# Machine-learning estimates for materials that may not exist

Cr<sub>3</sub>OsN (Pm-3m)
functional: ML-DFT (r2SCAN)
specific heat c<sub>v</sub> at 298 K: 0.289 J/g·K